formula, space group, theory, result
F7Ga2LaO, P1, ML-HSE06, ε_inf 2.44
GaO7Sc2Ta, Imma, ML-HSE06, ε_inf 4.39
Ca8Cr7F40Ga, P-1, ML-PBEsol+U, ε_inf 2.37
Nd2Sn2O7, P-6m2, ML-HSE06, ε_inf 4.00
Mo2O36Sc18W, P-3, ML-HSE06, ε_inf 4.56
B2Te4Tl, P4/nnc, ML-r2SCAN, ε_inf 10.3
ordered Al0.4Ga0.6AsO3, Pm, ML-HSE06, ε_inf 3.17
Cs2HgS2, I4/mmm, ML-r2SCAN and r2SCAN+rVV10, ε_inf 3.41
CoNi2O6Sb, R3, "ML-HSE06, on the structure from r2SCAN+U", HSE06 electronic dielectric constant 5.15
C14H12ClNO3, P-1, ML-HSE06, ε_inf 2.97
Ba2La2Mg2O12TiW, P-3m1, ML-r2SCAN+U and HSE06, ε_inf 4.33
CsNbO6W, P2_13, ML-r2SCAN, electronic dielectric permittivity ε_el (r2SCAN meta-GGA) 4.17
Br3GeIn, Pnma, ML-HSE06, ε_inf 5.61
CoCrO6SbTl, R3, ML-HSE06, ε_inf 4.62
F3Hf2O12Ta3Zr, P222_1, ML-r2SCAN, electronic dielectric permittivity ε_el (r2SCAN meta-GGA) 4.29
ordered K0.5Li0.5LaN2H2, Cm, ML-r2SCAN, electronic dielectric permittivity ε_el (r2SCAN meta-GGA) 4.50
Mn2O6Pd, C2/m, ML-r2SCAN+U+rVV10 and HSE06, ε_inf 7.07
Be13S15Zn, Cm, ML-r2SCAN and r2SCAN+rVV10, ε_inf 5.32
As5Cs8In5S13, P-1, ML-r2SCAN, electronic dielectric permittivity ε_el (r2SCAN meta-GGA) 4.28
HgNa2Te2, Ibam, ML-HSE06, ε_inf 6.60
CuFeHgS3, C2, ML-HSE06, ε_inf 9.3
BF7Sn, P2_1, ML-HSE06, ε_inf 2.06
I4O12Si, P-1, ML-r2SCAN, ε_inf 4.08
AlBeO4Y, Pnma, ML-B3LYP, ε_inf 3.16
CaSe2, P2_1/c, ML-r2SCAN and r2SCAN+rVV10, ε_inf 8.4
Er3Ho3O14W2, P-1, "ML-HSE06, on the structure from r2SCAN+U", ε_inf 4.36
F8LaTa, P2_1/m, ML-r2SCAN and r2SCAN+rVV10, ε_inf 2.43
Tl3Np2PuSe6, C2/m, ML-r2SCAN and r2SCAN+rVV10, ε_inf 8.3
N3O12RuTa, P1, ML-HSE06, ε_inf 3.31
CuHfMoS4, Imma, ML-r2SCAN, electronic dielectric permittivity ε_el (r2SCAN meta-GGA) 12.0
CaCl6Ti, P321, ML-HSE06, ε_inf 3.31
AsOSbSr4, I4mm, ML-r2SCAN and r2SCAN+rVV10, ε_inf 6.87